Estimated by a model fitted to DFT

Pm-3m HoRh(111) on Cmcm ZrTe5(010) was studied in ML-predicted r2SCAN+rVV10, where its work of separation equals 1.86 J/m^2.
cubic BAs(110) with a cubic SrHg(110) overlayer was studied in ML-predicted r2SCAN+rVV10 (remark: this method failed a lab check: work of separation), where its work of separation equals 1.35 J/m^2.
hexagonal Hf5Ge3(10-10) with a bcc Li(110) overlayer was studied in ML-predicted r2SCAN+rVV10, where its work of separation equals 2.05 J/m^2.
Within ML-predicted r2SCAN+rVV10, tetragonal Ba2OTe(001) with a tetragonal Zr3GeO8(001) overlayer is found to have a work of separation of 0.67 J/m^2.
hexagonal V2AlC(0001) with a hexagonal Hf2S(10-12) overlayer was studied in ML-predicted r2SCAN+rVV10, where its work of separation equals 3.7 J/m^2.
Within ML-predicted r2SCAN+rVV10, hexagonal WN(0001) with a tetragonal Ti5Se4(110) overlayer is found to have a work of separation of 2.78 J/m^2.
orthorhombic Bi2O2S(021) with a fluorite-type HgF2(111) overlayer was studied in ML-predicted r2SCAN+rVV10, where its work of separation equals 0.95 J/m^2.
tetragonal Ti5Te4(110) with a tetragonal WSi2(101) overlayer was studied in ML-predicted r2SCAN+rVV10, where its work of separation equals 1.2 J/m^2.
Within ML-predicted r2SCAN+rVV10, Pm-3m YZn(111) on Cmcm Zr3AlN(001) is found to have a work of separation of 2.64 J/m^2.
Within ML-predicted r2SCAN+rVV10, HfN(001) with an AgMg(110) overlayer (remark: this method has passed no lab check, and failed one on pairs that react) is found to have a work of separation of 1.76 J/m^2.
Within ML-predicted r2SCAN+rVV10, hexagonal LaGa2(0001) with a tetragonal Hf3Si2(110) overlayer is found to have a work of separation of 3.41 J/m^2.
rhombohedral La4Ti3O12(01-12) with a hexagonal LaZn5(0001) overlayer was studied in ML-predicted r2SCAN+rVV10 (remark: this method failed a lab check: work of separation), where its work of separation equals 1.46 J/m^2.
Within ML-predicted r2SCAN+rVV10, cubic BaSnO3(100) with a B2 VTc(100) overlayer (remark: this method failed a lab check: work of separation) is found to have a work of separation of 3.98 J/m^2.
Within ML-predicted r2SCAN+rVV10, hexagonal SrCuAs(10-10) with a rhombohedral Al4C3(0001) overlayer is found to have a work of separation of 0.92 J/m^2.
Within ML-predicted r2SCAN+rVV10, rhombohedral RbSmS2(0001) with an orthorhombic Ag2GeS3(100) overlayer is found to have a work of separation of 0.32 J/m^2.
Within ML-predicted r2SCAN+rVV10, CsCl-type TlCl(110) with a cubic RuSi(110) overlayer is found to have a work of separation of 0.72 J/m^2.